Estimated by a model fitted to DFT

We ran ML-estimated DFT-HSE06 on a complex of Sn substituting for Ga and the Cu interstitial (Sn<sub>Ga</sub>–Cu<sub>i</sub>) in Ga1 N1 and found that its E<sub>b</sub> for neutral defects (positive = bound) is 0.93 eV.
When a complex of Be substituting for Al and the Co interstitial (Be<sub>Al</sub>–Co<sub>i</sub>) in corundum (Al<sub>2</sub>O<sub>3</sub>) is calculated with ML-estimated DFT-HSE06 (remark: shallow levels aren't counted), the (-/2-) level relative to the valence band maximum is 7.54 eV.
We ran estimated DFT-HSE06 on a complex of Be substituting for Si and Nb substituting for C (BeSi–NbC) in 4H-SiC and found that its E<sub>b</sub> for Be<sub>Si</sub><sup>2-</sup> + Nb<sub>C</sub><sup>+</sup> -> (Be<sub>Si</sub>–Nb<sub>C</sub>)<sup>-</sup> (positive = bound) is 2.52 eV.
We ran estimated DFT-HSE06 on a complex of As substituting for O and W substituting for Hf (AsO–WHf) in Hf1 O2 [Pca2<sub>1</sub>, no. 29] and found that its E<sub>b</sub> for As<sub>O</sub><sup>-</sup> + W<sub>Hf</sub><sup>3-</sup> -> (As<sub>O</sub>–W<sub>Hf</sub>)<sup>4-</sup> (positive = bound) is 0.54 eV.
When a complex of the F interstitial and the N interstitial (F<sub>i</sub>–N<sub>i</sub>) in quartz (SiO<sub>2</sub>) [P3<sub>2</sub>21, no. 154] is calculated with estimated DFT-HSE06, the E<sub>b</sub> for F<sub>i</sub><sup>-</sup> + N<sub>i</sub><sup>+</sup> -> (F<sub>i</sub>–N<sub>i</sub>)<sup>0</sup> (positive = bound) is 2.6 eV.
When Pt on Si's site next to interstitial Ni in diamond cubic Si [Fd-3m] is calculated with ML-predicted DFT-HSE06, the E<sub>b</sub> for neutral defects (positive = bound) is 0.53 eV.
We ran ML-predicted DFT-HSE06 on B on Ga's site next to K on Ga's site in zinc-blende GaAs [F-43m] and found that its E<sub>b</sub> for B<sub>Ga</sub><sup>0</sup> + K<sub>Ga</sub><sup>0</sup> -> (B<sub>Ga</sub>–K<sub>Ga</sub>)<sup>0</sup> (positive = bound) is 0.59 eV.
We ran ML-predicted DFT-HSE06 on diffusion of the Ge<sub>Zn</sub>-V<sub>Zn</sub> complex in O1 Zn1 (-2 charge state) and found that its migration barrier is 1.34 eV.